Surrogate-model predictions for materials that may not exist (not calculations):

Fm-3m NiO(100) on Pnma NiGe(001); ML-r2SCAN+rVV10; shortest nearest-neighbor distance across the interface 1.92 Å
Fm-3m Al(111) on Pm-3m RbCaF3(100); ML-r2SCAN+rVV10; shortest nearest-neighbor distance across the interface 1.91 Å
I4/mmm K2MgH4(001) on Pmn21 AgCu2PS4(010); ML-r2SCAN+rVV10; shortest nearest-neighbor distance across the interface 2.08 Å
C2/c Nb2O5(100) on Fm-3m Co2FeGa(110); ML-r2SCAN+rVV10; shortest nearest-neighbor distance across the interface 1.90 Å
Pt3Ge(211) [I4/mcm] on top of MnTe(10-12) [P63/mmc]; ML-r2SCAN+rVV10; shortest nearest-neighbor distance across the interface 2.54 Å
Lu(0001) [P63/mmc] on top of ZnO(0001)B [P63mc], fit 2; ML-r2SCAN+rVV10; shortest nearest-neighbor distance across the interface 2.09 Å
Cu3VSe4(110) [P-43m] on top of La2SiO5(010) [P21/c]; ML-r2SCAN+rVV10; shortest nearest-neighbor distance across the interface 1.89 Å
YH2(110) [Fm-3m] on top of TiNiSn(110) [F-43m]; ML-r2SCAN+rVV10; shortest nearest-neighbor distance across the interface 1.77 Å